Sc5Pd4Si6 (Immm, no. 71) by ML-r²SCAN (remark: without LO-TO splitting) → maximum zone-center phonon frequency (no LO-TO splitting) 424 cm-1
Ni2Pt5S8 (P-4, no. 81) by ML-r²SCAN (remark: without LO-TO splitting) → maximum zone-center phonon frequency (no LO-TO splitting) 433 cm-1
CaW(PO4)2 (C2/m, no. 12) by ML-r2SCAN+U (remark: without LO-TO splitting) → maximum zone-center phonon frequency (no LO-TO splitting) 1215 cm-1
TiTaAsO6 (P-1, no. 2) by ML-r2SCANh (remark: without LO-TO splitting) → maximum zone-center phonon frequency (no LO-TO splitting) 922 cm-1
PbO(SO4) (Pnma, no. 62) by ML-HSE06 (remark: without LO-TO splitting) → maximum zone-center phonon frequency (no LO-TO splitting) 1252 cm-1
Sr2LaRuO6 (R-3, no. 148) by ML-r²SCAN (remark: without LO-TO splitting) → maximum zone-center phonon frequency (no LO-TO splitting) 729 cm-1
double perovskite NaCa2IO6 by ML-r²SCAN (remark: without LO-TO splitting) → maximum zone-center phonon frequency (no LO-TO splitting) 735 cm-1
Ca4Mg7ZnF24 (P2, no. 3) by ML-r2SCAN+U (remark: without LO-TO splitting) → maximum zone-center phonon frequency (no LO-TO splitting) 549 cm-1
CaAl2SnN4 (Pmn21) by ML-r²SCAN (remark: without LO-TO splitting) → maximum zone-center phonon frequency (no LO-TO splitting) 761 cm-1
KLa2NbO6 (P2_1/c, no. 14) by ML-HSE06 (remark: without LO-TO splitting) → maximum zone-center phonon frequency (no LO-TO splitting) 741 cm-1
Ge2Sc (Cmcm, no. 63) by ML-r²SCAN (remark: without LO-TO splitting) → maximum zone-center phonon frequency (no LO-TO splitting) 268 cm-1
Ca3Y2Sb4 (P4_12_12, no. 92) by ML-r2SCAN+rVV10 (remark: without LO-TO splitting) → maximum zone-center phonon frequency (no LO-TO splitting) 216 cm-1
NiMoO4 (P2/c) by ML-r2SCAN+U (remark: without LO-TO splitting) → maximum zone-center phonon frequency (no LO-TO splitting) 873 cm-1
Tl4BiSbCl12 (I41/amd) by ML-r2SCAN+rVV10 (remark: without LO-TO splitting) → maximum zone-center phonon frequency (no LO-TO splitting) 330 cm-1
Mg8Ta14WTcO48 (P312, no. 149) by ML-r²SCAN (remark: without LO-TO splitting) → maximum zone-center phonon frequency (no LO-TO splitting) 872 cm-1
Ti3HgC2 (P6_3/mmc, no. 194) by ML-r²SCAN (remark: without LO-TO splitting) → maximum zone-center phonon frequency (no LO-TO splitting) 664 cm-1
MgFeO3 (R-3, no. 148) by ML-r2SCAN+U (remark: without LO-TO splitting) → maximum zone-center phonon frequency (no LO-TO splitting) 651 cm-1
RbYO2 (P6_3/mmc, no. 194) by ML-r2SCANh (remark: without LO-TO splitting) → maximum zone-center phonon frequency (no LO-TO splitting) 514 cm-1
TlNbO4 (P2_12_12, no. 18) by ML-r²SCAN (remark: without LO-TO splitting) → maximum zone-center phonon frequency (no LO-TO splitting) 804 cm-1
Li2CdSiS4 (Pmn21) by ML-r²SCAN (remark: without LO-TO splitting) → maximum zone-center phonon frequency (no LO-TO splitting) 537 cm-1
Rb4Se3 (Pnnm) by ML-r2SCAN+rVV10 (remark: without LO-TO splitting) → maximum zone-center phonon frequency (no LO-TO splitting) 209 cm-1
EuTa3Hg2Au6 (Immm, no. 71) by ML-r²SCAN (remark: without LO-TO splitting) → maximum zone-center phonon frequency (no LO-TO splitting) 183 cm-1
BaMn4ZnCd4O10 (P-1, no. 2) by ML-r²SCAN (remark: without LO-TO splitting) → maximum zone-center phonon frequency (no LO-TO splitting) 550 cm-1
Mg2Ti2SnO8 (C2/m, no. 12) by ML-r2SCAN+U (remark: without LO-TO splitting) → maximum zone-center phonon frequency (no LO-TO splitting) 716 cm-1
TlIn5S8 (C2/m) by ML-r2SCAN0 (remark: without LO-TO splitting) → maximum zone-center phonon frequency (no LO-TO splitting) 360 cm-1
Y4Al3In3Cu6Te6S12 (I-4, no. 82) by ML-r²SCAN (remark: without LO-TO splitting) → maximum zone-center phonon frequency (no LO-TO splitting) 433 cm-1
MoTeO2F6 (Cm, no. 8) by ML-r2SCAN+rVV10 (remark: without LO-TO splitting) → maximum zone-center phonon frequency (no LO-TO splitting) 1039 cm-1
Co4SnTe8 (F-43m, no. 216) by ML-r²SCAN (remark: without LO-TO splitting) → maximum zone-center phonon frequency (no LO-TO splitting) 240 cm-1
actinium sulfide (Ac2S3) (P2_1/c, no. 14) by ML-r2SCAN+rVV10 (remark: without LO-TO splitting) → maximum zone-center phonon frequency (no LO-TO splitting) 294 cm-1
RbGd(SeO4)2 (C2/m, no. 12) by ML-r²SCAN (remark: without LO-TO splitting) → maximum zone-center phonon frequency (no LO-TO splitting) 963 cm-1
Cs8Np2MnZn2S10 (P6_3mc, no. 186) by ML-r2SCAN+rVV10 (remark: without LO-TO splitting) → maximum zone-center phonon frequency (no LO-TO splitting) 324 cm-1
MgV2O5 (Pmmn, no. 59) by ML-r2SCAN+U (remark: without LO-TO splitting) → maximum zone-center phonon frequency (no LO-TO splitting) 1007 cm-1